Neural-network predictions for known or invented materials:

ML-DFT-HSE06 run on hexagonal Ca(OH)I (11-20) surface (P63mc), from the bulk band edges finished: VBM depth below vacuum = 6.4 eV
ML-DFT-r2SCAN run on monoclinic Pd5IrSe12 (131) surface (C2/m) finished: work function φ = 5.4 eV
ML-r2SCAN+rVV10 run on CsRbPdBr4 (Pmmm) finished: elastic shear modulus = 6 GPa
ML-r2SCAN, quasi-harmonic to first order run on rhombohedral Ba3Y4O9 (R32) finished: mean linear thermal expansion coefficient at 300 K from r2SCAN = 9 ×10⁻⁶ K⁻¹
ML-DFT-r2SCAN run on largely disordered RuTl/HfSiO4 interface, with 2 O/nm² at the interface (remark: a learned potential made the glass; this method failed a lab check) finished: EWF = 4.8 eV
ML-DFT-HSE06 run on Cu3BiO4 (P-4n2) finished: predicted band gap = 1.7 eV
ML-DFT-r2SCAN run on Y3HfPd5Au (R-3m) finished: elastic shear modulus = 36 GPa
ML-r2SCAN+rVV10 run on hexagonal ZnS(10-10) [4H polytype]/trigonal BaMg2As2(10-11) (remark: this method failed a lab check) finished: work of separation = 0.7 J/m²
ML-DFT-r2SCAN run on Mg3In2Se6 (C2/m), temperature: 300 finished: isotopically pure average lattice thermal conductivity at 300 K (r2SCAN, BTE) = 1.4 W/(m·K)
ML-DFT-r2SCAN run on CaFe2In3 (P21/m) finished: plasma energy = 2.8 eV
ML-DFT-r2SCAN run on non-crystalline Si–B–C–H (12 at.% Si, 10 at.% B, 46 at.% C and 32 at.% H, ρ = 2.847 g/cm³) (remark: a learned potential made the glass) finished: ε(0) = 9
ML-r2SCAN and r2SCAN+rVV10 run on rhombohedral TlGdSe2 (R-3m) finished: static k value = 21
ML-r2SCAN+rVV10 run on fcc Ni(100)/cubic Si(100), lattice match 2 (remark: this method failed a lab check) finished: work of separation = 4.3 J/m²
ML-r2SCAN, quasi-harmonic to first order run on cubic Zn2Si3O8 (P4332) finished: mean linear thermal expansion coefficient at 300 K from r2SCAN = 4 ×10⁻⁶ K⁻¹
ML-DFT-r2SCAN run on orthorhombic Ba3V15Cu8O31 (Cmcm) finished: ΔEf = -2.3 eV atom⁻¹
ML-DFT-r2SCAN run on orthorhombic praseodymium oxytelluride (Pnma) (remark: 4f levels left out) finished: predicted band gap = 2.1 eV
ML-r2SCAN+U run on trigonal Rb3CeU2O9 (P3m1) finished: elastic shear modulus = 51 GPa
ML-r2SCAN+rVV10 run on tetragonal Sr2Ga (103) surface (I4/mmm) finished: work function φ = 2.8 eV
ML-r2SCAN and r2SCAN+rVV10 run on orthorhombic boron selenide (Imm2) finished: optical dielectric constant = 7.5
ML-r2SCAN+D4 run on monoclinic TiNbTe6 (Pm) finished: predicted band gap = 0.0 eV
ML-DFT-r2SCAN run on hexagonal KNa(NH2)2 (P6222) finished: hole eff. mass = 5 m0
ML-r2SCAN with HSE06's shift run on amorphous Ge57Te27Se16 (remark: a learned potential made the glass; this method failed a lab check) finished: predicted Tauc gap = 0.4 eV
ML-DFT-r2SCAN run on orthorhombic SrAu10Al2 (Fmmm) finished: elastic shear modulus = 21 GPa
ML-r2SCAN+D3 run on non-crystalline As19Ga7Te74 (remark: a learned potential made the glass) finished: per-atom formation energy = 0.1 eV atom⁻¹
ML-DFT-r2SCAN run on rhombohedral CuCo3S8 (R-3) finished: bulk modulus B = 112 GPa
ML-DFT-r2SCAN run on amorphous Fe65Si19Zr16 (remark: a learned potential made the glass; the modulus is about 15% above a fully relaxed glass's) finished: Young's modulus = 139 GPa
ML-r2SCAN+rVV10 run on bilayer Pb2Se2Nb5 (remark: this method failed a lab check) finished: work of separation = 0.47 J/m²
an ML model of a dielectric-dependent hybrid + SOC run on SrHfO3/KTa0.5Nb0.5O3 on PbSn0.75Ti0.25O3(001) (remark: this method failed a lab check) finished: conduction band step from SrHfO3 to KTa0.5Nb0.5O3 = -2.8 eV
ML-r2SCAN+rVV10 with HSE06 band edges run on rhombohedral RbTbS2(10-14) on top of fluorite CaF2(111) (remark: 4f levels left out) finished: valence band step from CaF2 to RbTbS2 = 4.6 eV
ML-r2SCAN, quasi-harmonic to first order run on orthorhombic calcium magnesium tungstate (Cmce) finished: mean linear thermal expansion coefficient at 300 K from r2SCAN = 10 ×10⁻⁶ K⁻¹
ML-r2SCAN+rVV10 run on R-3m Sb(0001) on P-3m1 SnSe2(0001) (remark: this method failed a lab check) finished: work of separation = 0.4 J/m²
ML-r2SCAN+rVV10 run on monoclinic Rh2Pt7 (11-3) surface (C2/m) finished: work function φ = 5.6 eV